Compound  Symmetry  Method  ε(0)
CoGeF6  R-3  ML-r²SCAN+U and HSE06  5.03
Sc2PbMoO7  Imma  ML-r²SCAN+U and HSE06  74
Zr2N2Se  P-3m1  ML-r²SCAN  23.0
C12H14CuN4O4  P2_1  ML-r²SCAN  4.17
Na4Lu3InTe6O2  Cmcm  ML-r²SCAN  16.7
SrHfSi2O7  C2  ML-r²SCAN  10.4
RaGa4O7  P6_3/m  ML-r²SCAN  11.5
strontium chloride  Fm-3m  ML-r²SCAN+rVV10  7.0
ZrICl2  P3m1  ML-r²SCAN  8.7
CaGaF5  Cmmm  ML-r²SCAN+U and HSE06  6.06
InMoO4F  C2/m  ML-r²SCAN  6.7
nickel tantalate  P-1  ML-PBEsol+U  19.3
tantalum oxyphosphate  Pna2_1  ML-r²SCAN  16.5
cesium perrhenate  P-1  ML-r²SCANh  5.18
BaCu6V4O17  R-3m  ML-r²SCAN  12.8
BaZnMn2F8  P2/m  ML-r²SCAN+U and HSE06  10.9